Estimates for ideal, clean interfaces

{"compound": "tetragonal SnO₂ (100)/hexagonal GaN (10-10) interface", "method": "estimated r²SCAN+rVV10", "work per unit area to separate the interface into two free surfaces [J m⁻²]": 0.9}
{"compound": "tetragonal Mo₅Si₃ (101)/α-GaF₃ (01-12) interface", "method": "estimated r²SCAN+rVV10", "remark": "this method failed a lab check: work of separation", "work per unit area to separate the interface into two free surfaces [J m⁻²]": 1.31}
{"compound": "cubic V₃Ge (111)/tetragonal HfH₂ (101) interface", "method": "estimated r²SCAN+rVV10", "work per unit area to separate the interface into two free surfaces [J m⁻²]": 3.18}
{"compound": "hexagonal Zr₃Al₃C₅ (0001)/cubic PmPo (100) interface", "method": "estimated r²SCAN+rVV10", "work per unit area to separate the interface into two free surfaces [J m⁻²]": 1.4}
{"compound": "orthorhombic Zr₂Se (100)/rhombohedral RbHoO₂ (10-14) interface", "method": "estimated r²SCAN+rVV10", "remark": "this method failed a lab check: work of separation", "work per unit area to separate the interface into two free surfaces [J m⁻²]": 0.88}
{"compound": "body-centered cubic W (110)/rhombohedral AlF₃ (10-11) interface", "method": "estimated r²SCAN+rVV10", "remark": "this method failed a lab check: work of separation", "work per unit area to separate the interface into two free surfaces [J m⁻²]": 0.89}
{"compound": "tetragonal Pd₄Se (001)/MAX-phase Zr₂InN (0001) interface", "method": "estimated r²SCAN+rVV10", "work per unit area to separate the interface into two free surfaces [J m⁻²]": 4.84}
{"compound": "MgCu2-type YNi₂ (111)/cubic C (111) interface", "method": "estimated r²SCAN+rVV10", "remark": "this method failed a lab check: work of separation", "work per unit area to separate the interface into two free surfaces [J m⁻²]": 4.74}
{"compound": "trigonal Co₂AlSi₂ (01-11)/orthorhombic perovskite KNbO₃ (100) interface", "method": "estimated r²SCAN+rVV10", "remark": "this method failed a lab check: work of separation", "work per unit area to separate the interface into two free surfaces [J m⁻²]": 0.55}
{"compound": "hexagonal AlB₂ (0001)/ε-Ni₃N (0001) interface", "method": "estimated r²SCAN+rVV10", "work per unit area to separate the interface into two free surfaces [J m⁻²]": 4.69}
{"compound": "tetragonal Ga₂Te₅ (100)/trigonal SrSb₂O₆ (10-11) interface", "method": "estimated r²SCAN+rVV10", "work per unit area to separate the interface into two free surfaces [J m⁻²]": 0.38}
{"compound": "CuAu-I-type MnPt (001)/MgCu2-type ZrW₂ (100) interface", "method": "estimated r²SCAN+rVV10", "work per unit area to separate the interface into two free surfaces [J m⁻²]": 4.9}
{"compound": "P6/mmm NbB2(10-11) on P6/mmm YGa2(11-20)", "method": "estimated r²SCAN+rVV10", "work per unit area to separate the interface into two free surfaces [J m⁻²]": 2.41}
{"compound": "Ir (001) on an Al-ended V₂AlC (0001) (211 MAX type) substrate", "method": "estimated r²SCAN+rVV10", "remark": "this method has passed no lab check, and failed one on pairs that react", "reversible work per unit area to separate the interface into two free surfaces [J m⁻²]": 5.46}
{"compound": "rhombohedral Y₂C (0001)/rhombohedral Al₂O₃ (0001) interface", "method": "estimated r²SCAN+rVV10", "remark": "this method failed a lab check: work of separation", "work per unit area to separate the interface into two free surfaces [J m⁻²]": 1.87}
{"compound": "CrB-type NiB (111)/tetragonal PrOCl (001) interface", "method": "estimated r²SCAN+rVV10", "remark": "this method failed a lab check: work of separation", "work per unit area to separate the interface into two free surfaces [J m⁻²]": 0.38}